{"formula": "YSF", "sg": "P4/nmm", "case": "O incorporated on the S sublattice (O_S), in the growth limit that most favours this defect", "xc": "ML-r²SCAN with HSE06 band edges", "remark": "further charges may be stable", "formation energy with Fermi level in mid gap [eV]": 1.01}
{"formula": "YNi/AlAs(001) interface", "xc": "ML-r2SCAN", "interface energy [J/m²]": -0.75}
{"formula": "a-SiO₂-Y₂O₃-MgO (molar ratio 61.4:13.6:25)", "xc": "ML-r2SCAN", "remark": "a learned potential made the glass", "predicted gap with tail states [eV]": 4.58}
{"formula": "a-HfSiO₄–crystalline Mo₃Ti interface", "xc": "ML-r2SCAN", "remark": "a learned potential made the glass", "unrelaxed work of separation [J/m²]": 2.06}
{"formula": "I-4 ZnGa2S4(100) on Pm-3m ScPt(111)", "xc": "ML-r²SCAN+rVV10", "remark": "this method failed a lab check", "work of separation [J/m²]": 1.86}
{"formula": "Ca₃Cs₂Ga₂", "sg": "Pbcm", "xc": "ML-r2SCAN", "predicted band gap [eV]": 0.00}
{"formula": "a-B₁₅C₂₂N₁₆Si₄₇ (2.530 g/cc)", "xc": "ML-r²SCAN+rVV10", "remark": "a learned potential made the glass", "formation energy [eV/atom]": -0.06}
{"formula": "CuZn(110) in contact with CaTiO₃(001)", "xc": "ML-r²SCAN+rVV10 with HSE06 band edges", "electron barrier [eV]": 0.27}
{"formula": "Li₂Pr₂Cu₁₅", "sg": "R3̄m", "case": "(101̄10) surface plane", "xc": "ML-r2SCAN", "adsorption energy of HCOO by r2SCAN [eV]": -3.21}
{"formula": "Ni₃TiO₅", "sg": "P2₁/m", "case": "(103̄) surface plane", "xc": "ML-r2SCAN", "surface energy [J/m²]": 1.20}
{"formula": "ThCrZn₄", "sg": "Cmcm", "xc": "ML-r2SCAN", "energy of formation [eV per atom]": -0.19}
{"formula": "Ca₅UGe₂As₄P₄", "sg": "P2₁/c", "xc": "ML-r2SCAN", "static permittivity": 20.5}
{"formula": "HfNi₆Si₄", "sg": "P6̄m2", "xc": "ML-r2SCAN", "bulk modulus [GPa]": 210}
{"formula": "BaNiVF₇", "sg": "P2₁/c", "xc": "ML-r²SCAN+rVV10", "energy of formation [eV per atom]": -3.30}
{"formula": "a-Si₀.₅₅Al₀.₄₅O₁.₂₃N₀.₃₇", "xc": "ML-r2SCAN", "remark": "a learned potential made the glass", "formation energy [eV/atom]": -2.50}
{"formula": "Sn", "sg": "Fm-3m", "case": "dilute Al solute", "xc": "ML-r2SCAN", "heat of solution from its element [eV]": 0.44}
{"formula": "CsLi₆IrO₆", "sg": "R3̄m", "xc": "ML-r2SCAN", "hole mass [m_e]": 10.2}
{"formula": "KTa2Ti9N6", "sg": "P-3m1", "xc": "ML-r²SCAN, quasi-harmonic to first order", "mean linear thermal expansion at 300 K by r2SCAN [10⁻⁶/K]": 7.1}
{"formula": "K₂Si₂O₅", "sg": "P2₁/c", "case": "(011) surface plane, from the bulk band edges", "xc": "ML-HSE06", "ionization potential [eV]": 6.05}
{"formula": "InPS₄", "sg": "I4̄", "case": "H interstitial (Hᵢ), in the growth limit that most favours this defect", "xc": "ML-r²SCAN with HSE06 band edges", "remark": "further charges may be stable", "formation energy with Fermi level in mid gap [eV]": 1.44}
{"formula": "ordered In₀.₆Al₀.₄N", "sg": "Cmc2₁", "xc": "ML-r²SCAN, quasi-harmonic to first order", "mean linear thermal expansion at 300 K by r2SCAN [10⁻⁶/K]": 3.8}
{"formula": "a-HfO₂-Y₂O₃ (molar ratio 89.5:10.5)", "xc": "ML-r²SCAN+rVV10", "remark": "a learned potential made the glass", "density [g/cm³]": 8.74}
{"formula": "CuMg2O3", "sg": "C2/m", "case": "(10-1) surface", "xc": "ML-r²SCAN+U", "ionization potential [eV]": 4.96}
{"formula": "C9H10N2S2", "sg": "P-1", "xc": "ML-r2SCAN", "bulk modulus [GPa]": 10.4}